Surrogate-model predictions

monoclinic HfO2, Sn_Hf–Hf_i pair; ML-predicted HSE06 hybrid DFT (remark: shallow levels aren't counted); double acceptor level (−1/−2) above E_v: 5.26 eV